These calculated values have been blurred a little, so none is exact

1. monoclinic ZrO2 (P21/c), Hf on Zr's site next to N on O's site: approximate HSE06 hybrid DFT binding energy (positive if they attract) (Hf_Zr(0) + N_O(-1) → Hf_Zr–N_O(-1)) -0.22 eV
2. HfZrO4 (Pc), F on O's site next to interstitial H, an ordered alloy: approximate HSE06 hybrid DFT binding energy (positive if they attract) (F_O(-1) + H_i(-1) → F_O–H_i(-2)) 0.44 eV
3. sinoite (disilicon dinitride oxide), complex formed by an oxygen monovacancy and hydrogen at an interstitial site: approximate HSE06 hybrid DFT (remark: the atom fills the vacancy) transition level above valence band (+1/-1) 4.29 eV
4. alpha-Al2O3 (R-3c), Cl on O's site next to Hf on Al's site: approximate HSE06 hybrid DFT (remark: Cl_O–Hf_Al(0) has rearranged away from the named sites; the host may rearrange around Cl_O–Hf_Al(0)) binding energy (positive if they attract) (between neutral defects) 1.98 eV
5. 4H-silicon carbide, complex formed by a sulfur-on-carbon substitution and a sulfur-on-carbon substitution: approximate HSE06 hybrid DFT binding energy (positive if they attract) (S_C(+1) + S_C(+1) → S_C–S_C(+2)) 0.05 eV
6. zinc-blende CdTe (F-43m), Cl on Te's site next to a vacancy of Cd: approximate HSE06 hybrid DFT binding energy (positive if they attract) (Cl_Te(+1) + v_Cd(0) → Cl_Te–v_Cd(+1)) 1.01 eV
7. β-gallium oxide, complex formed by a germanium-on-gallium substitution and a gallium monovacancy: approximate HSE06 hybrid DFT (remark: v_Ga can rearrange into a lower defect) binding energy (positive if they attract) (Ge_Ga(+1) + v_Ga(-3) → Ge_Ga–v_Ga(-2)) 1.64 eV
8. β-silicon nitride, complex formed by a hafnium-on-silicon substitution and a phosphorus-on-silicon substitution: approximate HSE06 hybrid DFT binding energy (positive if they attract) (Fermi level at mid-gap) 0.23 eV
9. o-hafnium oxide (Pca2₁, No. 29), complex formed by a magnesium-on-hafnium substitution and a magnesium-on-hafnium substitution: approximate HSE06 hybrid DFT (remark: Mg_Hf–Mg_Hf(-4) may not be converged) binding energy (positive if they attract) (Fermi level at mid-gap) -0.65 eV
10. zinc-blende ZnS (F-43m, No. 216), antimony diffusing interstitially, charge state +1: approximate HSE06 hybrid DFT migration barrier (in all three dimensions) 1.23 eV
11. ZnO (P63mc), Hf migration by the interstitial mechanism, wurtzite, charge +4: approximate r2SCAN meta-GGA migration barrier (within the (0 0 1) plane) 1.53 eV
12. A-type lanthanum oxide, complex formed by a fluorine-on-oxygen substitution and a nitrogen-on-oxygen substitution: approximate HSE06 hybrid DFT transition level above valence band (0/-2) 4.83 eV
13. B1 magnesium oxide, complex formed by a gallium-on-magnesium substitution and a nitrogen-on-oxygen substitution: approximate HSE06 hybrid DFT transition level above valence band (0/-2) 6.52 eV
14. CuAu-I ordered InGaAs₂ (P-4m2, No. 115), complex formed by a sulfur-on-arsenic substitution and an indium monovacancy, ordered alloy phase: approximate HSE06 hybrid DFT transition level above valence band (-1/-2) 0.53 eV
15. rhombohedral lanthanum aluminate (R-3c, No. 167), complex formed by a magnesium-on-aluminum substitution and an aluminum monovacancy: approximate HSE06 hybrid DFT transition level above valence band (-2/-4) 2.1 eV
16. tetragonal tin monoxide (P4/nmm, No. 129), vacancy-assisted diffusion of substitutional sulfur on oxygen sites, charge state 0: approximate r2SCAN meta-GGA (remark: The lowest form's or the saddle's largest moves, in the smaller cell and then in HSE06, add up to over 0.8 Å, so HSE06's value is less sure) migration barrier (within the (0 0 1) plane) 1.31 eV
17. wurtzite GaN (P63mc), Be on Ga's site next to interstitial Be: approximate HSE06 hybrid DFT binding energy (positive if they attract) (Fermi level at mid-gap) 1.88 eV
18. zinc-blende ZnSe (F-43m, No. 216), tin diffusing interstitially, charge state 0: approximate r2SCAN meta-GGA migration barrier (in all three dimensions) 0.65 eV
19. rhombohedral lithium tantalate (R3c, No. 161), molybdenum diffusing interstitially, charge state +2, unpaired electrons: 2: approximate HSE06 hybrid DFT migration barrier (in all three dimensions) 2.54 eV
20. hexagonal boron nitride, complex formed by a beryllium-on-boron substitution and nitrogen on the boron site: approximate HSE06 hybrid DFT binding energy (positive if they attract) (between neutral defects) 2.94 eV
21. zinc-blende gallium arsenide (F-43m, No. 216), complex formed by a nitrogen-on-arsenic substitution and a selenium-on-arsenic substitution: approximate HSE06 hybrid DFT (remark: the host may rearrange around N_As–Se_As(-1)) transition level above valence band (+1/-1) 0.99 eV
22. cubic indium oxide, complex formed by a carbon-on-oxygen substitution and a zinc-on-indium substitution: approximate HSE06 hybrid DFT (remark: C_O–Zn_In(+5) may not be converged; C_O(+6) may not be converged; the host may rearrange around Zn_In(+1)) binding energy (positive if they attract) (Fermi level at the host's own trapped hole's level) 2.54 eV
23. hexagonal germanium dioxide, complex formed by a germanium monovacancy and an oxygen monovacancy: approximate HSE06 hybrid DFT (remark: v_Ge–v_O can rearrange into a lower defect; v_Ge can rearrange into a lower defect) binding energy (positive if they attract) (v_Ge(0) + v_O(+1) → v_Ge–v_O(+1)) 4.48 eV
24. 3C-gallium phosphide, complex formed by a nitrogen-on-phosphorus substitution and a gallium monovacancy: approximate HSE06 hybrid DFT (remark: N_P–v_Ga can rearrange into a lower defect) transition level above valence band (-2/-3) 0.66 eV
25. zinc-blende indium phosphide (F-43m, No. 216), manganese diffusing interstitially, charge state +2, unpaired electrons: 5: approximate r2SCAN meta-GGA migration barrier (in all three dimensions) 0.98 eV
26. wurtzite aluminum nitride (P6₃mc, No. 186), complex formed by an oxygen-on-nitrogen substitution and a titanium-on-aluminum substitution: approximate HSE06 hybrid DFT transition level above valence band (0/-1) 6.24 eV
27. wurtzite beryllium oxide, complex formed by a fluorine-on-oxygen substitution and a lithium-on-beryllium substitution: approximate HSE06 hybrid DFT transition level below conduction band (+1/0) 9.45 eV
28. fcc copper (Fm-3m, No. 225), vacancy-assisted diffusion of substitutional tungsten on copper sites: approximate r2SCAN meta-GGA migration barrier (in all three dimensions) 1.54 eV
29. 2H-MoS2 (P63/mmc), Ti on Mo's site next to interstitial H: approximate HSE06 hybrid DFT transition level below conduction band (0/-1) 1.42 eV
30. zinc-blende aluminum arsenide (F-43m, No. 216), germanium diffusing interstitially, charge state 0: approximate HSE06 hybrid DFT migration barrier (in all three dimensions) 0.25 eV
31. diamond cubic silicon (Fd-3m, No. 227), complex formed by substitutional boron and substitutional germanium: approximate HSE06 hybrid DFT binding energy (positive if they attract) (B_Si(-1) + Ge_Si(0) → B_Si–Ge_Si(-1)) 0.45 eV
32. diamond-cubic germanium (Fd-3m, No. 227), helium diffusing interstitially, charge state 0: approximate r2SCAN meta-GGA migration barrier (in all three dimensions) 0.57 eV